Rough figures, taken from calculations and perturbed at random

monoclinic HfO2 in P21/c, Al_Hf-Nb_Hf complex | approximate HSE06 | association energy for Al_Hf(-1) + Nb_Hf(+1) → Al_Hf–Nb_Hf(0) 0.65 eV
α-Al2O3, magnesium in place of one aluminum atom next to a Ti_Al substitution | approximate HSE06 | transition level above valence band (-1/-2) 6.39 eV
wurtzite AlN, 1NN complex of the B_Al substitutional defect with C at a site normally held by N | approximate HSE06 | pair binding energy for a Fermi level at mid-gap 0.61 eV
SiO2, S substituting O and migrating via a O vacancy, q = +2, α-quartz | approximate r2SCAN (remark: r2SCAN's barrier changed by +0.54 eV from the smaller supercell to the larger, so it may not be converged in the cell's size; The r2SCAN search in 72 sites also met a path whose top is at only about 2.7 eV; The lowest form's or the saddle's largest moves, in the smaller cell and then in HSE06, add up to over 0.8 Å, so HSE06's value is less sure) | long-range migration barrier (in all three dimensions) 3.24 eV